Properties predicted by machine learning for materials that may not exist (not simulated directly)

KVS3 in Pnma, neutral missing S atom, sulfur-rich environment
functional: ML-DFT-r2SCAN
energy of formation: 0.81 eV

RbY(SeO4)2 in I-4, neutral missing O atom, oxygen-rich environment
functional: ML-DFT-HSE06
energy of formation: 1.13 eV

KBiTeO in P-1, neutral missing Te atom, tellurium-rich environment
functional: ML-r2SCAN+rVV10
energy of formation: 2.01 eV

RbCuAm2S4 in Cmcm, neutral missing S atom, sulfur-rich environment
functional: ML-DFT-r2SCAN
energy of formation: 2.87 eV

MgBe3Cd4Te10S14 in Cm, neutral Mg vacancy, Mg-rich
functional: ML-r2SCAN+rVV10
energy of formation: 4.33 eV

ZrSn2O6 in Pbcn, neutral missing O atom, oxygen-rich environment
functional: ML-DFT-r2SCAN
energy of formation: 4.47 eV

KTaB2O6 in Pmn21, neutral missing O atom, oxygen-rich environment
functional: ML-DFT-r2SCAN
energy of formation: 5.90 eV

Ti2InO in P63/mmc, neutral missing Ti atom, titanium-rich environment
functional: ML-DFT-r2SCAN
energy of formation: 1.14 eV

ScTiSbO6 in P321, neutral O vacancy, O-rich
functional: ML-DFT-r2SCAN
energy of formation: 3.81 eV

AlGaHgTeSe in P3m1, neutral missing Se atom, selenium-rich environment
functional: ML-DFT-r2SCAN
energy of formation: 3.32 eV

CuSrYbAlSbSe2 in P63/mmc, neutral missing Se atom, selenium-rich environment
functional: ML-DFT-r2SCAN
energy of formation: 4.88 eV

SrTe in Fm-3m, neutral missing Te atom, tellurium-rich environment
functional: ML-DFT-r2SCAN
energy of formation: 4.70 eV

W2As3 in P21/m, neutral missing As atom, arsenic-rich environment
functional: ML-DFT-r2SCAN
energy of formation: 2.30 eV

SrTiTeO6 in P-31c, neutral missing Ti atom, titanium-rich environment
functional: ML-DFT-r2SCAN
energy of formation: 14.84 eV

Sc2SnO5 in P-1, neutral missing Sc atom, scandium-rich environment
functional: ML-DFT-r2SCAN
energy of formation: 13.94 eV

LiPSe2 in Cc, neutral missing Se atom, selenium-rich environment
functional: ML-DFT-r2SCAN
energy of formation: 0.99 eV